Estimated by a model fitted to DFT

Formula  Method  Remark  Work of separation W_sep [J m⁻²]
CuZn(110) on a B-ended aluminium diboride-structured YB2(0001) substrate  estimated r2SCAN+rVV10  this method has passed no lab check, and failed one on pairs that react  3.99
trigonal TiTe2(0001) covered by hexagonal LaGa2(10-11)  estimated r2SCAN+rVV10  -  0.88
orthorhombic perovskite SrRuO3(010) covered by cubic YMg(100)  estimated r2SCAN+rVV10  -  5.99
Fm-3m Ag(100) on P-421c Pd4Se(001)  estimated r2SCAN+rVV10  -  2.7
orthorhombic PdGe(111) covered by tetragonal Nb3B2(111)  estimated r2SCAN+rVV10  -  3.75
tetragonal Si3Ge(112) [diamond structure (110)] covered by tetragonal FePd(101)  estimated r2SCAN+rVV10  this method failed a lab check: work of separation  2.93
cubic Rb2TeCl6(111) covered by hexagonal BN(0001)  estimated r2SCAN+rVV10  -  0.29
Cu(111) on a Mo-ended CuAl2-structured Mo2B(001) substrate  estimated r2SCAN+rVV10  this method has passed no lab check, and failed one on pairs that react  4.02
Cu(111) on a wurtzite-structured GaN(11−20) substrate  estimated r2SCAN+rVV10  this method failed its lab check  1.77
rhombohedral MoB2(10-11) covered by hexagonal SrAg5(0001)  estimated r2SCAN+rVV10  -  2.42
Pnma GeS(100) on P-3m1 SrMg2Sb2(10-11)  estimated r2SCAN+rVV10  -  0.52
tetragonal PtS(001) covered by trigonal CaMg2N2(10-11)  estimated r2SCAN+rVV10  -  0.61
Zr(0001) on a Co-ended FeSi-structured CoSi(111) substrate  estimated r2SCAN+rVV10  this method has passed no lab check, and failed one on pairs that react  4.25
grossite CaAl4O7(100) covered by orthorhombic Bi2TeO6(110)  estimated r2SCAN+rVV10  -  2.4
Cu(001) on LiYF4(112) (scheelite structure)  estimated r2SCAN+rVV10  this method failed a lab check: a work of adhesion's change between two substrates  0.47
hexagonal Zr3Al3C5(0001) covered by face-centered cubic Au(110)  estimated r2SCAN+rVV10  -  2.85
Ag(001) on a C(0001) (graphite type) substrate  estimated r2SCAN+rVV10  this method failed its lab check  0.45
rhombohedral AgScO2(01-12) covered by tetragonal BaNb4O6(001)  estimated r2SCAN+rVV10  this method failed a lab check: work of separation  1.02
cubic CsPbF3(100) covered by cubic BaO(100)  estimated r2SCAN+rVV10  -  0.41
cubic NaCl(100) covered by hexagonal TaB2(10-12)  estimated r2SCAN+rVV10  this method failed a lab check: work of separation  0.69
hexagonal MgTe(10-10) covered by body-centered cubic Li(110)  estimated r2SCAN+rVV10  this method failed a lab check: work of separation  0.83
orthorhombic Ca2Ge(100) covered by α-Co2Si(001)  estimated r2SCAN+rVV10  this method failed a lab check: work of separation  1.6
tetragonal TaP(101) covered by tetragonal CuAl2(101)  estimated r2SCAN+rVV10  -  2.58
Ba(110) on LaAlO3(11−20) (rhombohedral perovskite structure)  estimated r2SCAN+rVV10  this method failed a lab check: a work of adhesion's change between two substrates  0.93
R-3m Ba2PCl(10-14) on Pnma Mg2SiO4(100)  estimated r2SCAN+rVV10  -  1.25
Pmmn Cu3Sn(100) on R-3 SbI3(10-11)  estimated r2SCAN+rVV10  this method failed a lab check: work of separation  0.74
Fd-3m YRh2(110) on Pm-3m PrHg(110)  estimated r2SCAN+rVV10  -  3.1
orthorhombic Si2N2O(010) covered by orthorhombic AlTaO4(010)  estimated r2SCAN+rVV10  -  2.94
tetragonal Ba2SnO4(001) covered by cubic Yb(110)  estimated r2SCAN+rVV10  this method failed a lab check: work of separation  0.72
rhombohedral AlF3(0001) covered by β-Ta2N(0001)  estimated r2SCAN+rVV10  this method failed a lab check: work of separation  1.52
monoclinic Gd3BiO3(100) covered by tetragonal Cu2S(101)  estimated r2SCAN+rVV10  -  1.14
cubic LuNiSb(110) covered by tetragonal Mo2N(001)  estimated r2SCAN+rVV10  this method failed a lab check: work of separation  2.4